According to ML-r²SCAN shifted to the HSE06 gap, Al3NdCaO7 [Cmm2] has a Δn at 589 nm of 0.025.

According to ML-r²SCAN shifted to the HSE06 gap, Ca3ZrO5 [P63mc] has a Δn at 589 nm of 0.022.

At the ML-r²SCAN shifted to the HSE06 gap level, FrRbCl2O8 [R-3m] shows a Δn at 589 nm of 0.007.

According to ML-r²SCAN+rVV10 shifted to the HSE06 gap, SnSr5Br12 [C2/m] has a Δn at 589 nm of 0.05.

According to ML-r²SCAN+U shifted to the HSE06 gap, SrTm2NiO5 [Pnma] has a Δn at 589 nm of 0.04.

According to ML-r²SCAN shifted to the HSE06 gap, OsSrSeO6 [P312] has a Δn at 589 nm of 0.8.

According to ML-r²SCAN+rVV10 shifted to the HSE06 gap, AlIBr2 [P-62c] has a Δn at 589 nm of 0.10.

At the ML-r²SCAN shifted to the HSE06 gap+SOC level, Cs2SrBr3F [C2/c] shows a Δn at 589 nm of 0.03.

According to ML-r²SCAN+rVV10 shifted to the HSE06 gap, AlSe4S2Br2 [P-1] has a Δn at 589 nm of 0.9.

According to ML-r²SCAN+rVV10 shifted to the HSE06 gap, UAcK2Te4 [Pm] has a Δn at 589 nm of 0.4.

At the ML-r²SCAN shifted to the HSE06 gap+SOC level, rubidium magnesium triiodide [Pnma] shows a Δn at 589 nm of 0.018.

At the ML-r²SCAN shifted to the HSE06 gap level, Au2ZnF8 [P21/c] shows a Δn at 589 nm of 0.21.

According to ML-r²SCAN shifted to the HSE06 gap, barium metavanadate [C2/m] has a Δn at 589 nm of 0.15.

According to ML-r²SCAN+rVV10 shifted to the HSE06 gap, CsGeI2Cl [Cm] has a Δn at 589 nm of 0.7.

According to ML-r²SCAN+U+rVV10 shifted to the HSE06 gap, Ga2LiKCl8 [C2/m] has a Δn at 589 nm of 0.03.

According to ML-r²SCAN+rVV10 shifted to the HSE06 gap, Bi6SnSe10 [R-3m] has a Δn at 589 nm of 0.5.

At the ML-r²SCAN+U shifted to the HSE06 gap level, WBiCa2O6 [C2/m] shows a Δn at 589 nm of 0.3.

According to ML-r²SCAN shifted to the HSE06 gap, SrCd3Ge2O6 [P-3m1] has a Δn at 589 nm of 0.14.

According to an ML model of an independent-particle absorption spectrum (r²SCAN, shifted to HSE06's gap), CaMg2Te2Se [Cmc21] has a Δn at 589 nm of 0.03.

According to ML-r²SCAN shifted to the HSE06 gap, MgGeSb2 [Cccm] has a Δn at 589 nm of 0.5.

According to ML-r²SCAN+rVV10 shifted to the HSE06 gap, Al2Li2TeO3 [C2] has a Δn at 589 nm of 0.11.

According to ML-r²SCAN+rVV10 shifted to the HSE06 gap, PdHfS4 [Pmna] has a Δn at 589 nm of 1.0.

At the ML-r²SCAN+rVV10 shifted to the HSE06 gap level, UAgRb2Te4 [P2/m] shows a Δn at 589 nm of 0.6.

At the ML-r²SCAN+rVV10 shifted to the HSE06 gap level, Al2DyPBr6 [P3] shows a Δn at 589 nm of 0.05.